Estimated by a model fitted to DFT

Compound; System; Theory; Binding energy when E_F lies at the host's own trapped hole's level [eV]
monoclinic HfO2; P on O's site next to interstitial Cu; estimated HSE06; -3.37